Machine-learning estimates, not calculations

When a film of Ti3InN(100) on GaAs(110) is calculated with ML-predicted r2SCAN+rVV10 (remark: this method failed a lab check: work of separation), the ideal work of separation (W_sep) is 2.08 J m-2.